Estimates, from a fitted model

For each compound: ML-estimated refractive index; ML-estimated volume per atom [Å^3]; ML-estimated modulus of rigidity [GPa]; ML-estimated fundamental gap [eV]; ML-estimated dielectric constant ε_∞
Pt0.96Ru0.04O2 = 3.4 10.96 80 1.28 10.8
Ga0.94In0.06As = 3.4 22.9 44 1.32 11.0
TeH8Br6O2 = 1.9 18.32 5.3 2.85 3.35
Ba4HgNi3O20Si6 = 1.7 13.97 41 3.50 2.99
Br2Cs4Hg3I8 = 2.0 44.6 5.4 2.74 3.81
Ag2H12O14S2Zn = 1.6 9.76 12 4.28 2.58
Ba0.97Sr0.03Gd2ZnO5 = 2.1 14.33 64 4.61 4.35
OPrSbSe2 (space group P4/nmm, tetragonal) = 3.1 23.2 27 0.90 16.3